Estimates from a network trained on simulations for known or invented materials (not calculations)

Dy2FeSbO7 in P-1, No. 2 by ML-r2SCAN+U → vibrational Helmholtz free energy at 1000 K -225 meV per atom
Li3VTeSe3 in R3m, No. 160 by ML-r2SCAN → vibrational Helmholtz free energy at 1000 K -388 meV per atom
Ca3AsCl3 in Pm-3m, No. 221 by ML-r2SCAN+rVV10 → vibrational Helmholtz free energy at 1000 K -409 meV per atom
Mg3GaCo5Cl12F7 in C2/m by ML-r2SCAN+U → vibrational Helmholtz free energy at 1000 K -337 meV per atom
CoHf6N4 in Cmcm, No. 63 by ML-r2SCAN → vibrational Helmholtz free energy at 1000 K -296 meV per atom
SrAg2Sn2 in I4/mmm by ML-r2SCAN → vibrational Helmholtz free energy at 1000 K -547 meV per atom
MAX-phase Hf2GeC by ML-r2SCAN → vibrational Helmholtz free energy at 1000 K -330 meV per atom
HgInPTe in R3m, No. 160 by ML-r2SCAN+rVV10 → vibrational Helmholtz free energy at 1000 K -496 meV per atom
Cd3Te2Se in Cc, No. 9 by ML-r2SCAN+rVV10 → vibrational Helmholtz free energy at 1000 K -529 meV per atom
ZrIr2In9 in Pmna, No. 53 by ML-r2SCAN → vibrational Helmholtz free energy at 1000 K -501 meV per atom
ordered CaSe0.2Te0.8 in C2/m, No. 12 by ML-r2SCAN → vibrational Helmholtz free energy at 1000 K -458 meV per atom
LaMg in Pm-3m by ML-r2SCAN → vibrational Helmholtz free energy at 1000 K -481 meV per atom